A fitted model's guesses for possibly hypothetical materials (not calculations)

[ML-r²SCAN] rhombohedral Y₄Sc₅Se₆S₈ (#166): Drude plasma frequency = 1.4 eV
[ML-r²SCAN] orthorhombic Nb₂IrZn (#47): Drude plasma frequency = 5.9 eV